Learned estimates of DFT results for real and hypothetical materials

ML-r²SCAN+D4 run on trigonal HfTi3C2S2 (space group P3m1) finished: formation energy from the elements = -1.46 eV/atom